1. HgB2S4 (space group Fd-3m): ML-HSE ε∞ 7.29
2. Al3NS3 (space group Pm-3m): ML-HSE ε∞ 6.29
3. Pb5HfSi4O15 (space group P1): ML-PBEsol+U ε∞ 4.30
4. Li4BiInO6 (space group C2): ML-r²SCAN electronic part of the relative permittivity at the r²SCAN level 3.98
5. MgInAlO4 (space group R3m): ML-r²SCAN ε∞ 3.37
6. yttrium gold sulfide (YAuS2) (space group P3m1): ML-r2SCAN and r2SCAN+rVV10 ε∞ 7.24
7. niobium vanadium oxide (NbVO4) (space group Cmmm): ML-HSE06, on the structure from r2SCAN+U high-frequency dielectric constant (HSE06) 5.62
8. aluminum niobium oxide (Al5Nb3O12) (space group Cmcm): ML-r²SCAN ε∞ 5.15
9. calcium silver rhodium fluoride (CaAgRhF6) (space group P312): ML-HSE ε∞ 2.44
10. Tl2Ca(H2P2O7)2·2H2O (space group P-1): ML-r²SCAN ε∞ 2.65
11. magnesium nickel selenide (Mg2NiSe3) (space group Imm2): ML-r2SCAN+rVV10 and HSE06 ε∞ 5.16
12. Cs2MnSiS4 (space group Fddd): ML-r2SCAN and r2SCAN+rVV10 ε∞ 3.66
13. YInTe6Pb2 (space group P-42_1m): ML-r²SCAN electronic part of the relative permittivity at the r²SCAN level 14.0
14. lithium indium tin selenide (Li4In6Sn3Se17) (space group R-3): ML-PBEsol+U ε∞ 8.6
15. C3HI2NS (space group P2_1/c): ML-r²SCAN ε∞ 3.97
16. CaSiN2 (space group R-3m): ML-HSE ε∞ 5.19
17. Cs3KRb2Br6O18 (space group Cmcm): ML-r²SCAN electronic part of the relative permittivity at the r²SCAN level 2.63
18. Cs3Rb9Hg8Cl21F7 (space group P-1): ML-r²SCAN electronic part of the relative permittivity at the r²SCAN level 2.73
19. Mg17Sc2Si7SnO36 (space group I4mm): ML-HSE ε∞ 2.95
20. rubidium barium magnesium hydride (Rb2BaMgH6) (space group Fm-3m): ML-r²SCAN electronic part of the relative permittivity at the r²SCAN level 3.37
21. K2In2B2P4S16(SH)2 (space group P-1): ML-HSE ε∞ 4.17
22. barium aluminum telluride (BaAl4Te7) (space group Pc): ML-r2SCAN and r2SCAN+rVV10 ε∞ 6.66
23. silver manganese tin telluride (Ag2MnSnTe4) (space group I-4): ML-HSE ε∞ 9.0
24. copper tungsten oxide (CuWO3) (space group C2/m): ML-r²SCAN electronic part of the relative permittivity at the r²SCAN level 7.22
25. strontium gallium oxide (Sr3Ga2O6) (space group I4/mmm): ML-r²SCAN ε∞ 3.77
26. nickel cobalt manganese fluoride (NiCoMnF6) (space group P4_2nm): ML-HSE06, on the structure from r2SCAN+U ε∞ 2.40
27. La2Co2B2P4O16(OH)2·4H2O (space group P-1): ML-HSE ε∞ 2.72
28. PF3 (space group Cm): ML-r²SCAN electronic part of the relative permittivity at the r²SCAN level 2.06
29. Ac2W2O7 (space group I41/a): ML-r²SCAN electronic part of the relative permittivity at the r²SCAN level 7.04
30. ordered Sn0.25Ge0.5Si0.25 (space group P3): ML-r²SCAN electronic part of the relative permittivity at the r²SCAN level 16.1
31. rubidium iron oxide (RbFeO2) (space group R-3m): ML-r2SCAN+U and HSE06 ε∞ 4.15
32. HgCd4Te5 (space group R3m): ML-r²SCAN ε∞ 8.8